Estimates, from a fitted model

Columns: ML-estimated heat of formation [eV/at.]; ML-estimated atomic volume [Å³ per atom]
Cl23 Cs8 La1 Pu3, -2.32, 33.1
Cs2 Pd6 Pu1 Rb1, -0.30, 25.0
ScPo$_{0.9}$Tm$_{0.1}$, -1.07, 26.4
In3 K3 Po1 S8, -0.87, 27.6
U4Pb3, -0.15, 27.4
Pu2 Zr1, -0.18, 22.6
C2 Pu1 Rh1, -0.36, 13.49
I2 O9 Po1, -0.44, 14.97
Ag2 O4 U1, -1.97, 14.49
RbNpS2, -1.87, 28.3
Th$_{0.03}$In$_{2.97}$Fe$_{5}$O$_{12}$, -1.78, 11.47
Th0.9Ho0.1C, -0.59, 19.49
In2 Th1, -0.42, 27.0
Br3 Cl10 Pa2 Rb3, -2.08, 33.0
Nb2 Pu1, -0.05, 20.4
O4 Pb1 U1, -2.66, 15.38
Ag5 O6 U1, -1.23, 14.55
U2Mn3, -0.08, 15.93
AmS2, -1.87, 20.9
Cu3 Gd4 O18 U3, -3.00, 13.30
Bi4 Pu1 Se19 U6, -1.18, 26.4
Pd3 Th5, -0.63, 26.1
Ac1 I1 O1, -3.09, 27.3
Li9ThAg3Te6Se2, -1.05, 23.5